Values estimated by a neural network for real and hypothetical materials (not calculations).

When the O self-interstitial in Ca<sub>3</sub>MoO<sub>6</sub> in P2<sub>1</sub>/c (at the chemical potential limit most favorable to the defect) is calculated with ML-r²SCAN with HSE06 band edges (remark: further charges may be stable), the formation energy (E<sub>F</sub> = E<sub>g</sub>/2) is 2.31 eV.

We ran ML-r²SCAN with HSE06 band edges on Zr on the La site in LaGaO<sub>3</sub> in R-3c (at the chemical potential limit most favorable to the defect) (remark: further charges may be stable) and found that its formation energy (E<sub>F</sub> = E<sub>g</sub>/2) is 1.37 eV.

We ran ML-r²SCAN with HSE06 band edges on a vacancy on the C sublattice in Al<sub>4</sub>GeC<sub>4</sub> in P6<sub>3</sub>mc (at the chemical potential limit most favorable to the defect) (remark: further charges may be stable) and found that its formation energy (E<sub>F</sub> = E<sub>g</sub>/2) is 1.50 eV.

When Sb on Ge's site in BeGaAl2GeN5 in Cmc21 is calculated with an ML model of the study of a defect (r²SCAN, against HSE06's band edges, with one trapped carrier's self-interaction removed) (remark: further charges may be stable), the energy of formation of the defect with the Fermi energy at the gap centre, in the growth limit that favours it is 2.47 eV.